Estimates for ideal, clean interfaces

Q: What does ML-estimated r²SCAN+rVV10 give for a tetragonal WSi2 (110)/trigonal CaMg2As2 (0001) stack (remark: this method failed a lab check: work of separation)?
A: The interface separation energy is 1.7 J/m².